Estimates for ideal, clean interfaces

We ran ML-predicted r2SCAN+rVV10 on hexagonal LaCu2(0001)/rhombohedral CaCO3(0001) (remark: this method failed a lab check: work of separation) and found that its W_sep is 0.81 J m⁻².

When face-centered cubic Ni(100)/cubic NiAl(110) is calculated with ML-predicted r2SCAN+rVV10, the W_sep is 4.68 J m⁻².

We ran ML-predicted r2SCAN+rVV10 on zinc-blende AgI(111)B/orthorhombic InSbS3(001) and found that its W_sep is 0.26 J m⁻².

We ran ML-predicted r2SCAN+rVV10 on Pm-3m LaPd3(110) on P21/c Co2Al9(001) and found that its W_sep is 3.64 J m⁻².